Estimates, from a fitted model

compound | ML-estimated static dielectric constant
NaAs2HO6 7.5
CuEr2O4 16.0
scandium cobalt oxide (ScCoO3) 16.4
Zn2CuSiPtO7 8.6
CsLiTe3O10 13.1
strontium manganese zirconium oxide (Sr3Mn1.92Zr0.08O7) 23.1
CuSr(MoO4)2 9.5
FeZnPO5 10.5
Ba4CrB3O10 (space group Cm) 10.4
CaCdAs2O7 9.4
Sm2ZnO4 15.4
copper bismuth sulfide (CuBi6S9) 54
TiCo2O5 (space group Cmcm) 14.0
distrontium cerium oxide (Sr2CeO4) 17.9
Ca0.63Sr0.37MnO3 36.6
Ba1.3Sr0.7TbNbCe0.018O6.04 37.1